1. ordered In0.75Al1.25O3 (Pm, monoclinic): ML-r2SCANh (remark: without LO-TO splitting) highest zone-center phonon frequency 860 cm⁻¹
2. Rb2B12H12 (Fm-3, cubic): ML-hybrid DFT (HSE06) predicted band gap 6.8 eV